Machine-learning estimates, not calculations

tetragonal Y2BiO2(101)/hexagonal Zr5Si3(0001) interface; ML-estimated r²SCAN+rVV10; ideal work of separation (W_sep): 2.31 J m⁻²
hexagonal titanium diboride (10-12)/titanium dioxide (100) [P4_2/mnm] interface; ML-estimated r²SCAN+rVV10 (remark: this method failed a lab check: work of separation); ideal work of separation (W_sep): 2.21 J m⁻²